Estimates for ideal, clean interfaces

Q: What does ML-r2SCAN+rVV10 give for a film of fluorite-type PtIn2 (111) on 413 MAX phase AlTi4N3 (0001)?
A: The separation work is 3.12 J/m².

Task: estimate the ML-r2SCAN+rVV10 result for a film of fluorite-type DyH2 (110) on hexagonal Dy (0001).
Answer: separation work 1.65 J/m²

Q: What does ML-r2SCAN+rVV10 give for a film of cubic MgAg (110) on tetragonal Mo2B (001)?
A: The separation work is 2.95 J/m².

Task: estimate the ML-r2SCAN+rVV10 result for a film of bcc Na (110) on tetragonal Bi2O2Se (103) (remark: this method failed a lab check: work of separation).
Answer: separation work 0.99 J/m²

Q: What does ML-r2SCAN+rVV10 give for a film of monoclinic AlNbO4 (20-1) on orthorhombic BaSiN2 (010)?
A: The separation work is 0.8 J/m².

Q: What does ML-r2SCAN+rVV10 give for a film of α2-Ti3Al (10-10) on cubic RbCaF3 (100) (remark: this method failed a lab check: work of separation)?
A: The separation work is 1.36 J/m².

Q: What does ML-r2SCAN+rVV10 give for a film of monoclinic TaAs2 (20-1) on cubic Li2S (110) (remark: this method failed a lab check: work of separation)?
A: The separation work is 0.57 J/m².

Task: estimate the ML-r2SCAN+rVV10 result for a film of orthorhombic RbO (001) on rhombohedral NdAlO3 (10-14).
Answer: separation work 0.28 J/m²